Approximate values from a learned model for known or invented materials

When orthorhombic Ag2SiO3(011)/delafossite CuCrO2(1-102) is calculated with ML-r2SCAN+rVV10 with HSE06 band edges, the valence offset (film less substrate) is -0.61 eV.
We ran ML-DFT-r2SCAN on Si3CO4 (space group C2/c) and found that its electronic permittivity by r2SCAN is 2.73.